ML-r2SCAN predicts that crystalline Pd3Ir on a-HfSiO4, interfacial oxygen 4.5 nm⁻² (remark: a learned potential made the glass; this method failed a lab check) has an effective work function of the metal on the dielectric of 6.1 eV. ML-r2SCAN gives V3Au on amorphous HfO2 (remark: a learned potential made the glass; this method failed a lab check) an effective work function of the metal on the dielectric of 3.9 eV. ML-r2SCAN predicts that Ca3Au on a-ZrO2, interfacial oxygen 7 nm⁻² (remark: a learned potential made the glass; this method failed a lab check) has an effective work function of the metal on the dielectric of 3.6 eV. ML-r2SCAN predicts that GaPb on amorphous Al2O3 (remark: a learned potential made the glass; this method failed a lab check) has an effective work function of the metal on the dielectric of 4.1 eV. ML-r2SCAN predicts that crystalline CrNb on a-ZrO2, interfacial oxygen 7 nm⁻² (remark: a learned potential made the glass; this method failed a lab check) has an effective work function of the metal on the dielectric of 4.0 eV. ML-r2SCAN gives Ni3Ru on a-ZrO2 (remark: a learned potential made the glass; this method failed a lab check) an effective work function of the metal on the dielectric of 4.4 eV. ML-r2SCAN predicts that Ti3Lu on a-Al2O3 (remark: a learned potential made the glass; this method failed a lab check) has an effective work function of the metal on the dielectric of 3.5 eV. ML-r2SCAN gives largely disordered NiTa on a-HfO2 (remark: a learned potential made the glass; this method failed a lab check) an effective work function of the metal on the dielectric of 3.9 eV.